A fitted model's guesses for real and hypothetical materials (not calculations)

Calculations on Br6 K2 Ti1 Tl1 [P$\bar{1}$] with ML-r2SCAN+U (remark: without LO-TO splitting) yield a highest phonon wavenumber at q = 0 (without LO–TO splitting) of 232 cm⁻¹.
Calculations on the (010) face of MgC$_{4}$H$_{2}$O$_{4}$·2H$_{2}$O [Cc] with ML-r2SCAN+rVV10 yield a γ$_{surf}$ of 0.52 J/m^2.
With ML-r2SCAN meta-GGA, we obtain for a neutral Cu vacancy defect (VCu) in Cu4 Li22 O13 [I4/m] (copper chemical potential at its upper limit) a formation energy of 0.83 eV.
With ML-r2SCAN+U, we obtain for Ba1 Fe3 La1 O7 [P$\bar{1}$] an incompressibility of 81 GPa.
Calculations on Ti2ZnPtN4 [P4/mmm] with ML-r2SCAN+U yield a formation energy per atom of -0.79 eV per atom.
Calculations on Sr0.5Pb0.5Zr0.5Sn0.5O3/AgNbO3 on LaGaO3(001) with an ML model of a dielectric-dependent hybrid + spin-orbit coupling (remark: this method failed a lab check) yield a hole barrier from Sr$_{0.5}$Pb$_{0.5}$Zr$_{0.5}$Sn$_{0.5}$O$_{3}$ into AgNbO$_{3}$ of -0.04 eV.
With ML-r2SCAN+rVV10, we obtain for Sb(0001)/BaO-terminated cubic perovskite-structured BaZrO$_{3}$(001) (remark: this method failed a lab check) a work of separation W$_{sep}$ of 0.31 J/m^2.
Calculations on Nd2NiO4 [Cmce] with ML-r2SCAN meta-GGA (remark: without LO-TO splitting) yield a highest phonon wavenumber at q = 0 (without LO–TO splitting) of 713 cm⁻¹.
Calculations on a F vacancy defect (VF) in Ba3 F5 Li1 Te1 [P4/nmm] with ML-HSE06 hybrid DFT (remark: further charges may be stable) yield a trap level E$_{t}$ − E$_{v}$ (−/0) of 3.15 eV.
Calculations on the (111) face of Np1 O4 Rb1 [P2$_{1}$/c] (from the bulk band edges) with ML-HSE06 hybrid DFT yield an ionisation energy of 7.10 eV.
Calculations on Al3 Br7 S1 [P3m1] with ML-r2SCAN+rVV10 yield a hole mass of 3.2 mₑ.
Calculations on Ga–Si–As metallic glass (66 at.% Ga, 23 at.% Si and 11 at.% As) with ML-r2SCAN+D3 (remark: a learned potential made the glass) yield an estimated energy gap excluding band tails of 1.71 eV.
With ML-r2SCAN meta-GGA, we obtain for Ir1 Ni1 [Pnma] a formation energy per atom of 0.06 eV per atom.
Calculations on 1L MoTe$_{2}$/In(101) with ML-r2SCAN+rVV10 with HSE06 band edges (remark: this method failed a lab check) yield an electron injection barrier of 0.36 eV.
With ML-r2SCAN meta-GGA, we obtain for amorphous Sn54Ga24Mg14W8 oxide (remark: a learned potential made the glass) a static dielectric constant ε$_{0}$ of 13.7.
Calculations on Ba6 In1 Na1 Sb8 [P2$_{1}$/c] with ML-r2SCAN+rVV10 yield an estimated electronic band gap of 0.65 eV.
Calculations on Ca1 La5 O2 Po1 [P4/mmm] with ML-r2SCAN+rVV10 yield a formation energy per atom of -1.71 eV per atom.
With ML-r2SCAN meta-GGA, we obtain for a dilute Ti impurity in P [I4/mmm] a solution enthalpy referenced to the pure solute element of -1.52 eV.
With ML-r2SCAN+rVV10 with HSE06 band edges, we obtain for Cmcm Pd3S(110) on I-42d AgInS2(101) (remark: this method failed a lab check) an electron injection barrier of 0.45 eV.
With ML-r2SCAN meta-GGA, we obtain for Ni–Ir–W–B metallic glass (59 at.% Ni, 27 at.% Ir, 8 at.% W and 6 at.% B) (remark: a learned potential made the glass) a ΔE$_{f}$ of 0.08 eV per atom.
Calculations on Al6 Pd2 Sr1 [P$\bar{3}$1m] with ML-r2SCAN meta-GGA yield an incompressibility of 82 GPa.
Calculations on the (112) face of Cu6 Ga1 Si1 [P4/mmm] with ML-r2SCAN meta-GGA yield a γ$_{surf}$ of 1.30 J/m^2.
With ML-HSE06 + spin-orbit coupling, we obtain for the GaP/Mg$_{0.1875}$Zn$_{0.8125}$Se interface grown on GaAs(001) (remark: this method failed a lab check) an electron barrier from GaP into Zn$_{0.8125}$Mg$_{0.1875}$Se of 0.07 eV.
With ML-r2SCAN meta-GGA, we obtain for B4 Nb1 Zr1 [Immm] a Drude plasma frequency of 6.85 eV.